Estimated by a model fitted to DFT

orthorhombic FeAl3Si2(001) on cubic NbO(110) was studied in surrogate r²SCAN+rVV10, where its work of separation per unit area equals 2.62 J m-2.

α-Pt2Si(101) on tetragonal CuAl2(101) was studied in surrogate r²SCAN+rVV10, where its work of separation per unit area equals 2.82 J m-2.

Zn(0001) on top of Ti-terminated Ti3AlC2(0001) was studied in surrogate r²SCAN+rVV10 (remark: this method has passed no lab check, and failed one on pairs that react), where its interface separation energy equals 3.39 J m-2.

Within surrogate r²SCAN+rVV10, hexagonal MnSb(10-10) on SiO2(100) (P4_12_12) (remark: this method failed a lab check: work of separation) is found to have a work of separation per unit area of 1.54 J m-2.